Machine-learning estimates, not calculations

surrogate r2SCAN predicts that Ru migration by the interstitial mechanism in HfO2 in P21/c (monoclinic, charge +4) has a migration barrier of 3.01 eV.

estimated r2SCAN gives the -1 state of Sb on interstitial sites in Si (diamond-cubic) a migration enthalpy of 0.86 eV.

ML-r2SCAN gives W_Al + V_Al complex in charge state 0 in Al2O3 (θ-phase) a migration energy of 3.04 eV.

ML-estimated r2SCAN gives the +4 state of Ru on interstitial sites in ZrO2 (tetragonal) a migration energy of 2.73 eV.

ML-estimated r2SCAN predicts that Ga_Ta bound to a nearest-neighbour Ta vacancy in bcc Ta has a kinetic barrier to long-range diffusion of 0.95 eV.

estimated r2SCAN predicts that Co_Pt + V_Pt complex in Pt (fcc) has a migration barrier of 1.28 eV.

ML-predicted r2SCAN gives Ba migration by the interstitial mechanism in WSe2 in P63/mmc (bulk 2H, charge +2) a migration barrier of 1.64 eV.

ML-predicted HSE06 predicts that interstitial Sb atoms [+1] in GeO2 in P3121 (α-quartz) has a long-range migration barrier of 0.78 eV.

ML-HSE06 predicts that Cl_O–V_O pair in the +1 charge state in bixbyite Sc2O3 has a migration enthalpy of 3.12 eV.

surrogate r2SCAN predicts that mobile interstitial Sb [-1] in ZnS (zinc-blende) has an energy barrier for diffusion (excluding formation) of 0.73 eV.

ML-predicted r2SCAN gives Mn_Al–V_Al pair with charge -2 in AlN (wurtzite) a long-range migration barrier of 2.66 eV.

surrogate r2SCAN predicts that interstitially diffusing N in hcp Co has a migration barrier of 1.11 eV.

ML-estimated HSE06 gives migration of interstitial Zr in ZnSe in F-43m (zinc-blende, charge +1) a migration barrier of 1.42 eV.

ML-estimated r2SCAN gives diffusing C interstitials, q = 0 in Si2N2O (orthorhombic) a migration barrier of 1.95 eV.

ML-r2SCAN gives phosphorus migration by the interstitial mechanism in GaSb in F-43m (zinc-blende, charge -1) a migration barrier of 0.76 eV.

ML-r2SCAN gives the +2 state of the Mo interstitial in 4H-SiC an energy barrier for diffusion (excluding formation) of 2.98 eV.

ML-predicted HSE06 gives diffusing Sn interstitials carrying total charge +4 in YF3 (orthorhombic) a diffusion barrier of 1.98 eV.

estimated r2SCAN predicts that Te migration by the interstitial mechanism in Y2O3 in Ia-3 (bixbyite, charge +2) has a migration barrier of 1.43 eV.

ML-predicted r2SCAN predicts that diffusing O interstitials, q = 0 in diamond has an activation energy for migration of 3.51 eV.

ML-r2SCAN gives Zn-site Fe with an adjacent Zn vacancy with charge 0 in wurtzite ZnO a kinetic barrier to long-range diffusion of 1.18 eV.

surrogate r2SCAN predicts that diffusing Mn interstitials in the +3 charge state in Cu2O (cuprite) has a diffusion barrier of 0.65 eV.

estimated r2SCAN predicts that S_i carrying total charge +2 in ZrSiO4 (zircon-type) has a migration barrier of 1.33 eV.

ML-predicted r2SCAN predicts that vacancy-mediated W diffusion in SnO2 in P42/mnm (rutile, on Sn's site, paired with a vacancy of Sn, charge -4) has an activation energy for migration of 3.54 eV.

ML-predicted r2SCAN gives substitutional Sn on the Ta sublattice diffusing with a Ta vacancy in TaN (WC-type) a migration energy of 3.6 eV.